Estimates, from a fitted model

What's the ML-estimated Debye temperature of AlV? It's 446 K.

What's the ML-estimated total thermal conductivity of ZrS1.89Se0.11? It's 9 W m⁻¹ K⁻¹.

What's the ML-estimated band gap of Na0.06Li0.94IO3? It's 4.30 electron volts.

What's the ML-estimated total thermal conductivity of MnAlCu? It's 23 W m⁻¹ K⁻¹.

What's the ML-estimated Debye temperature of Re0.78Mo0.22? It's 288 K.

What's the ML-estimated band gap of Cu6PSe5Cl? It's 1.63 electron volts.

What's the ML-estimated volume per atom of EuFe2Ge2? It's 18.39 Å³ per atom.

What's the ML-estimated lattice constant a of LaFeSnF (#129)? It's 4.35 ångströms.

What's the ML-estimated formation enthalpy of Ru3C? It's 0.06 eV/atom.

What's the ML-estimated bulk modulus B of La2.91Al0.09Cu2B2N2.92? It's 133 GPa.

What's the ML-estimated Knoop hardness of CrMnVCoNi? It's 3.74 gigapascals.

What's the ML-estimated volume per atom of Li2MgSi? It's 16.59 Å³ per atom.